ML estimates for materials that may not exist (not calculations).

Formula	Space group	Theory	Remark	Result
Mo2Ru2Au	P4/mbm	ML-r2SCAN	-	ε_2^inter(1 eV) 55.3
cubic TiN(100)/cubic antiperovskite Na3OCl(100) interface, coincidence cell 2	-	ML-r²SCAN+rVV10 with HSE06 band edges	this method failed a lab check	Schottky barrier height for holes 3.67 eV